* Ge2SiO6 (space group P4_2/mnm, No. 136): ML-r2SCAN meta-GGA static relative permittivity 11.7
* Ba3SrO6 (space group C2/m): ML-r2SCAN meta-GGA static relative permittivity 23.8
* Ge2BAs2NF18 (space group P1, No. 1): ML-r2SCAN and r2SCAN+rVV10 static relative permittivity 4.06
* Y2H4IBrO4 (space group P-1, No. 2): ML-r2SCAN meta-GGA static relative permittivity 9.3